ML-r2SCAN+rVV10 gives CdCs<sub>2</sub>S<sub>2</sub> [Ibam, #72] a vibrational free energy (200 K) of -20 meV/atom. ML-r2SCAN+rVV10 gives Rb4Zn3Cu3S8 [P-1] a vibrational free energy (200 K) of 2 meV/atom. ML-r2SCAN predicts that O<sub>5</sub>Sr<sub>2</sub>Y<sub>2</sub> [C2/m, #12] has a vibrational free energy (200 K) of 38 meV/atom. ML-r2SCAN+U+rVV10 gives CdGe<sub>2</sub>Mg<sub>2</sub>O<sub>18</sub>SnTe<sub>3</sub> [P-1, #2] a vibrational free energy (200 K) of 67 meV/atom. ML-r2SCAN+U predicts that Al<sub>9</sub>B<sub>3</sub>Ni<sub>4</sub>O<sub>28</sub>Y<sub>4</sub> [Cmme, #67] has a vibrational free energy (200 K) of 82 meV/atom. ML-r2SCAN gives Cd<sub>10</sub>F<sub>2</sub>O<sub>24</sub>P<sub>3</sub>V<sub>3</sub> [P-6, #174] a vibrational free energy (200 K) of 55 meV/atom. ML-r2SCAN predicts that HfMg<sub>3</sub>O<sub>5</sub> [C2/m, #12] has a vibrational free energy (200 K) of 61 meV/atom. ML-r2SCAN+rVV10 predicts that GeInS<sub>3</sub> [P2<sub>1</sub>, #4] has a vibrational free energy (200 K) of 15 meV/atom. ML-r2SCAN+rVV10 predicts that Ba2Bi2O2Se3 [C2/m] has a vibrational free energy (200 K) of -3 meV/atom. ML-r2SCAN predicts that Cr<sub>3</sub>O<sub>15</sub>PtSnSr<sub>2</sub> [C2, #5] has a vibrational free energy (200 K) of 59 meV/atom. ML-r2SCAN gives GaHf<sub>2</sub>Ni<sub>2</sub>Sb [I-42d, #122] a vibrational free energy (200 K) of 10 meV/atom. ML-r2SCAN gives Mg2Sc3CrSe8 [R-3m] a vibrational free energy (200 K) of 9 meV/atom. ML-r2SCAN+U predicts that NiO<sub>7</sub>Sc<sub>2</sub>Te [C2, #5] has a vibrational free energy (200 K) of 62 meV/atom. ML-r2SCAN+U predicts that CdF<sub>4</sub>Ni [I4<sub>1</sub>md, #109] has a vibrational free energy (200 K) of 31 meV/atom. ML-r2SCAN+U+rVV10 predicts that Cl<sub>6</sub>CuMnRb<sub>2</sub> [P4/nmm, #129] has a vibrational free energy (200 K) of -6 meV/atom. ML-r2SCAN gives KTm(SO4)2 [P4212] a vibrational free energy (200 K) of 77 meV/atom. ML-r2SCAN predicts that AgZnRuF6 [P-31c] has a vibrational free energy (200 K) of 27 meV/atom. ML-r2SCAN predicts that Co<sub>2</sub>LaNTl [Cmcm, #63] has a vibrational free energy (200 K) of 11 meV/atom. ML-r2SCAN gives LaSb7O19 [P-6c2] a vibrational free energy (200 K) of 65 meV/atom. ML-r2SCAN predicts that LaIrSi2 [P21/m] has a vibrational free energy (200 K) of 17 meV/atom. ML-r2SCAN gives Br<sub>2</sub>CN<sub>2</sub>Sr<sub>2</sub> [C2/m, #12] a vibrational free energy (200 K) of 40 meV/atom. ML-r2SCAN gives Ba<sub>3</sub>Be<sub>4</sub>MgP<sub>16</sub>Si<sub>8</sub> [P2<sub>1</sub>/c, #14] a vibrational free energy (200 K) of 43 meV/atom. ML-r2SCAN predicts that Bi<sub>2</sub>BrEuO<sub>4</sub> [R3, #146] has a vibrational free energy (200 K) of 22 meV/atom. ML-r2SCAN gives Ca<sub>2</sub>IrO<sub>4</sub> [I4<sub>1</sub>/acd, #142] a vibrational free energy (200 K) of 47 meV/atom. ML-r2SCAN predicts that BaGe<sub>2</sub>Sr<sub>3</sub> [Pmc2<sub>1</sub>, #26] has a vibrational free energy (200 K) of -23 meV/atom. ML-r2SCAN predicts that As<sub>2</sub>BeO<sub>6</sub> [P-31m, #162] has a vibrational free energy (200 K) of 89 meV/atom. ML-r2SCAN gives GaMgSnY [Pmmm, #47] a vibrational free energy (200 K) of -3 meV/atom. ML-r2SCAN gives Zn6Si25Ge3As8P12 [P-1] a vibrational free energy (200 K) of 38 meV/atom. ML-r2SCAN predicts that LiAg(CN)2 [C2/c] has a vibrational free energy (200 K) of 66 meV/atom. ML-r2SCAN gives CoInO<sub>6</sub>Rh [P-31c, #163] a vibrational free energy (200 K) of 64 meV/atom. ML-r2SCAN predicts that CoMg<sub>2</sub>S<sub>8</sub>Sc<sub>3</sub> [R-3m, #166] has a vibrational free energy (200 K) of 30 meV/atom. ML-r2SCAN+U gives Li3Mg2Ni5F30 [I222] a vibrational free energy (200 K) of 47 meV/atom.